Compound, Symmetry, Method, 589 nm birefringence
cubic RuSn2H6, "Fm-3m, no. 225", ML-r2SCAN shifted to the HSE06 gap+SOC, 0.084